Estimated by a model fitted to DFT

At the ML-estimated HSE06 level, the nearest-neighbour configuration of one Ni atom in place of a host Hf atom and one P atom in place of a host O atom in monoclinic HfO2 in P21/c shows a complex binding energy with E_F at the host's own trapped hole's level of 1.15 eV.
According to ML-estimated HSE06, a Ta atom occupying an Al site paired with Y substituting for Al in alpha-Al2O3 has a stabilization energy of the pair in Ta_Al(-1) + Y_Al(0) → Ta_Al–Y_Al(-1) of 0.69 eV.